compound & functional & remark & result \\
\hline
cubic Si(100) grown on monoclinic TiS3(001) & ML-r2SCAN+rVV10 with HSE06 band edges & - & valence band step from TiS3 to Si 0.06 eV \\
orthorhombic BaH2(001) grown on tetragonal CaZnF4(001) & ML-r2SCAN+rVV10 with HSE06 band edges & - & valence band step from CaZnF4 to BaH2 4.40 eV \\
rhombohedral Bi2Te2Se(0001) grown on tetragonal SnO2(101) & ML-r2SCAN+rVV10 with HSE06 band edges & - & valence band step from SnO2 to Bi2Te2Se 2.47 eV \\
orthorhombic SiSe2(100) grown on cubic ZnS(111)B, coincidence cell 4 & ML-r2SCAN+rVV10 with HSE06 band edges & - & valence band step from ZnS to SiSe2 -0.92 eV \\
tetragonal TmOI(001) grown on tetragonal AlGaAs2(112) [zincblende (110)] & ML-r2SCAN+rVV10 with HSE06 band edges & 4f levels left out & valence band step from AlGaAs2 to TmOI -1.32 eV \\
orthorhombic BaZnOS(010) grown on cubic Si(111) & ML-r2SCAN+rVV10 with HSE06 band edges & - & valence band step from Si to BaZnOS -2.13 eV \\
Fm-3m NaI(110) on P63mc GaN(10-10) & ML-r2SCAN+rVV10 with HSE06 band edges & - & valence band step from GaN to NaI -0.35 eV \\
orthorhombic PbZrO3(100) grown on monoclinic SrSiO3(10-1) & ML-r2SCAN+rVV10 with HSE06 band edges & - & valence band step from SrSiO3 to PbZrO3 2.71 eV \\
F-43m AlP(111)B on P312 SrGeTeO6(0001) & ML-r2SCAN+rVV10 with HSE06 band edges & - & valence band step from SrGeTeO6 to AlP 3.99 eV \\
tetragonal Pb2ZrTiO6(100) [perovskite (110)] grown on rhombohedral NaInSe2(10-14) & ML-r2SCAN+rVV10 with HSE06 band edges & - & valence band step from NaInSe2 to Pb2ZrTiO6 -0.86 eV \\
monoclinic InNbO4(110) grown on cubic KHgF3(100) & ML-r2SCAN+rVV10 with HSE06 band edges & - & valence band step from KHgF3 to InNbO4 -0.54 eV \\
monoclinic SrNb2O6(010) grown on orthorhombic Bi2SiO5(100) & ML-r2SCAN+rVV10 with HSE06 band edges & - & valence band step from Bi2SiO5 to SrNb2O6 -0.46 eV \\